Machine-learning estimates, not calculations

At the estimated r2SCAN+rVV10 level, bcc Ta(100) covered by cubic LuS(100) shows a work of separation of 2.1 J/m². At the estimated r2SCAN+rVV10 level, Pm-3m VRh3(111) on Pm-3m CoGa(111) shows a work of separation of 4.4 J/m². At the estimated r2SCAN+rVV10 level, cubic SrMg(100) covered by orthorhombic SrRuO3(010) shows a work of separation of 3.8 J/m². At the estimated r2SCAN+rVV10 level, F-43m VFeSb(110) on Pnma Sr3GeO(001) shows a work of separation of 1.3 J/m². According to estimated r2SCAN+rVV10, orthorhombic MoO3(100) covered by cubic TiNiSn(100) has a work of separation of 1.8 J/m². At the estimated r2SCAN+rVV10 level, tetragonal Y2BiO2(001) covered by cubic YP(100) shows a work of separation of 1.8 J/m². At the estimated r2SCAN+rVV10 level, Bi(0001)/Al-terminated 211 MAX-structured Ti2AlN(0001) (remark: this method has passed no lab check, and failed one on pairs that react) shows a work of separation of 0.7 J/m². According to estimated r2SCAN+rVV10, P63/mmc Er(10-10) on Cmcm Ta3N5(110) (remark: this method failed a lab check: work of separation) has a work of separation of 3.5 J/m².